Estimated by a model fitted to DFT

TaAs(001) (I41md)/WP2(010) (Cmc21) interface; ML-estimated r2SCAN+rVV10; work of separation W_sep 3.6 J/m²
YB2(10-10) (P6/mmm)/Cu(100) (Fm-3m) interface; ML-estimated r2SCAN+rVV10; work of separation W_sep 4 J/m²